Learned estimates of DFT results.

With ML-r2SCAN meta-GGA, we obtain for melt-quenched amorphous tantalum barium bismuth oxide (Ba/(Ta+Ba+Bi) = 0.18, Bi/(Ta+Ba+Bi) = 0.08) (remark: a learned potential made the glass) a dielectric constant κ (static) of 18.3.

With ML-HSE06 hybrid DFT, we obtain for the (100) surface of PdZrF6 [Fm-3m] (from the bulk band edges) an IP of 9.58 eV.

With ML-r2SCAN meta-GGA, we obtain for YNi on InAs(001) a specific interface energy γ_i of -1.25 J/m^2.

With ML-r2SCAN meta-GGA, we obtain for melt-quenched amorphous InBAlON (29.1 at.% In, 12.9 at.% B, 4.2 at.% Al, 23.2 at.% O and 30.7 at.% N) (remark: a learned potential made the glass) a dielectric constant κ (static) of 16.5.

With an ML model of a dielectric-dependent hybrid+SOC, we obtain for the La₀.₅Bi₀.₅Lu₀.₅Y₀.₅O₃/BaZr₀.₇₅Sn₀.₂₅O₃ interface on BaZrO₃(001) (remark: this method failed a lab check) a hole barrier from La₀.₅Bi₀.₅Lu₀.₅Y₀.₅O₃ into BaZr₀.₇₅Sn₀.₂₅O₃ of 1.04 eV.

Calculations on the V_Se defect in AgSbTeSe [No. 9] with ML-DD-RSH-CAM (remark: further charges may be stable) yield a (0/-) acceptor level above the valence band of 0.45 eV.

Calculations on melt-quenched amorphous AlMgON (31.9 at.% Al, 15 at.% Mg, 33.4 at.% O and 19.6 at.% N) with ML-r2SCAN+rVV10 (remark: a learned potential made the glass) yield an elastic modulus (E) of 165 GPa.

Calculations on O in Ru at 900 K with ML-r2SCAN meta-GGA yield a grain-boundary segregation free energy ΔG_seg of -1.40 eV.

Calculations on Ag₉GaAl₂ [No. 123] with ML-r2SCAN meta-GGA yield a ħω_p of 7.80 eV.

Calculations on Cr vacancy diffusion in dichromium carbide [No. 60] (path: the easiest) with ML-r2SCAN on a learned potential's paths yield a migration energy ΔE_m of 1.84 eV.

Calculations on FeLiWMo [No. 216] with ML-r2SCAN meta-GGA yield a bulk elastic modulus of 180 GPa.

With ML-r2SCAN meta-GGA, we obtain for the La₂Ni₂O₅(010) surface [No. 55] a surface formation energy of 1.24 J/m^2.